| Crystal | Space group | Theory | Remark | Predicted derivative of the smallest direct gap with respect to ln V [eV] |
|---|---|---|---|---|
| Ca7Bi2S10 | P1 | ML-r²SCAN | - | 2.45 |
| trigonal BiCr(PO4)2 | P-3m1, no. 164 | ML-r²SCAN+U | - | -3.94 |
| monoclinic C3H4Cl2AuN2S | P21/c, no. 14 | ML-r²SCAN+rVV10 | - | 0.96 |
| tetragonal Na2Sr3TeSeF4 | P4mm, no. 99 | ML-r²SCAN | - | -4.28 |
| monoclinic C16H12BrFO2S | Cm, no. 8 | ML-r²SCAN+rVV10 | - | 1.05 |
| rhombohedral InCrF6 | R-3, no. 148 | ML-r²SCAN | - | -1.26 |
| cubic Ca2NH | Fm-3m, no. 225 | ML-r²SCAN | - | 0.56 |
| orthorhombic NaO3 | Imm2, no. 44 | ML-r²SCAN | - | 0.36 |
| monoclinic LaSc3O6 | C2, no. 5 | ML-r²SCAN | - | -1.30 |
| Ga4TiO8 | C2/m | ML-r²SCAN | - | -2.80 |
| BaY2Al7Se4O10 | P-1 | ML-r²SCAN+rVV10 | - | -1.00 |
| Ca2ZnAs2 | P21/c | ML-r²SCAN | - | 0.15 |
| orthorhombic CsKScZnF7 | Imm2, no. 44 | ML-r²SCAN | - | -0.59 |
| triclinic H26C29N4O5 | P-1, no. 2 | ML-r²SCAN | - | 0.62 |
| tetragonal Ba2CrO4 | I4/mmm, no. 139 | ML-r²SCAN+U | - | 1.04 |
| monoclinic Nd5As2O10Cl | C2/m, no. 12 | ML-r²SCAN | 4f levels left out | -1.68 |
| trigonal B5C2N5 | P3m1, no. 156 | ML-r²SCAN | - | -1.91 |
| Zn3MoN4 | C2/m | ML-r²SCAN | - | -0.04 |
| rhombohedral Li2Ti(IO3)6 | R-3, no. 148 | ML-r²SCAN | - | 0.90 |
| tetragonal BaSr2Ti2O7 | I4/mmm, no. 139 | ML-r²SCAN | - | -1.76 |
| triclinic Li4ZnHgBr8 | P1, no. 1 | ML-r²SCAN+rVV10 | - | 0.35 |
| triclinic C20H14Br2O2 | P-1, no. 2 | ML-r²SCAN+rVV10 | - | 1.21 |
| Sr2LaRhO6 | C2/m | ML-r²SCAN | - | 0.35 |
| monoclinic Li3Lu(BSe3)2 | P21/c, no. 14 | ML-r²SCAN | - | 1.53 |